AlV3InGa3Ag2O16 in #4 by ML-HSE => electronic permittivity 3.6
AgIn5Se4S4 in #5, temperature: 300 by ML-r²SCAN => mean lattice thermal conductivity with one isotope of each element at 300 K by the Boltzmann equation in r2SCAN 1.8 W/(m K)